Learned estimates of DFT results for known or invented materials:

| compound | space group | case | theory | wavenumber below which vibrational modes carry 50% of the heat current [cm⁻¹] |
|---|---|---|---|---|
| CsCr(PO4)2 | P-1, No. 2 | T = 300 K | ML-r²SCAN+U | 75.2 |
| Cu2Si4Se3S6 | P21/c | at 300 K | ML-r²SCAN+rVV10 | 31.6 |
| NH4NO3-II | - | T = 300 K | ML-r2SCAN | 64.3 |
| In5Te3S9 | P-1, No. 2 | T = 300 K | ML-r²SCAN+rVV10 | 28.8 |
| BaPu2O6 | P42/mnm | at 300 K | ML-r2SCAN | 48.5 |
| CaSb2O6 (calcium metaantimonate) | C2/m, No. 12 | T = 300 K | ML-r2SCAN | 78.5 |
| La2InRuO6 | P21/c | at 300 K | ML-r2SCAN | 54.7 |
| CaTiS3 (calcium titanium sulfide) | Pnma, No. 62 | T = 300 K | ML-r2SCAN | 70.8 |
| VCl2F2 | P2/c | at 300 K | ML-r²SCAN+U | 49.6 |
| Mn2P3O8 | C2/m, No. 12 | T = 300 K | ML-r²SCAN+U | 69.9 |
| CdB2Se4 | I-4, No. 82 | T = 300 K | ML-r2SCAN | 36.9 |
| Zn4SnTe4Se | I-4 | at 300 K | ML-r²SCAN+rVV10 | 29.6 |
| SrBeTi2N4 | P4mm, No. 99 | T = 300 K | ML-r2SCAN | 104 |
| GaZrSbS6 | P42nm, No. 102 | T = 300 K | ML-r2SCAN | 40.2 |
| CaTi8Sn15O32 | Amm2, No. 38 | T = 300 K | ML-r2SCAN | 40.1 |
| Ca10Y4Pb3S19 | P21 | at 300 K | ML-r2SCAN | 44.7 |
| KGd(SO4)2 | P-1, No. 2 | T = 300 K | ML-r2SCAN | 48.0 |
| BiNiSbO6 | P312 | at 300 K | ML-r²SCAN+U | 66.0 |
| K3Y4NiSe4O4 | Pnma, No. 62 | T = 300 K | ML-r2SCAN | 50.2 |
| MnZr2O5 | C2/c, No. 15 | T = 300 K | ML-r²SCAN+U | 65.0 |
| SrAsF7 | P-1, No. 2 | T = 300 K | ML-r2SCAN | 45.8 |
| ordered MgTe0.25Se0.5S0.25 | I-42m, No. 121 | T = 300 K | ML-r²SCAN+rVV10 | 41.7 |
| Ba2LaAg5S6 | C2/m, No. 12 | T = 300 K | ML-r2SCAN | 29.9 |
| Ca4In2GaAsSe10 | Cmcm, No. 63 | T = 300 K | ML-r²SCAN+rVV10 | 32.1 |
| Y2ZrO5 | Pnma, No. 62 | T = 300 K | ML-r2SCAN | 71.1 |
| Ni2ZrPoO6 | R3, No. 146 | T = 300 K | ML-r²SCAN+U | 49.5 |
| LaScO3 (lanthanum scandate) | P63cm, No. 185 | T = 300 K | ML-r2SCAN | 55.0 |
| Cd5FeSi6O18 | P-1, No. 2 | T = 300 K | ML-r²SCAN+U | 48.3 |
| ScSbO4 | Pnma, No. 62 | T = 300 K | ML-r2SCAN | 79.3 |
| NaSr4Ti4N8F | P21, No. 4 | T = 300 K | ML-r2SCAN | 56.5 |
| BaY2Si3O10 | P21/m | at 300 K | ML-r2SCAN | 52.9 |
| A-site-ordered spinel CuInCr4S8 | - | T = 300 K | ML-r2SCAN | 48.7 |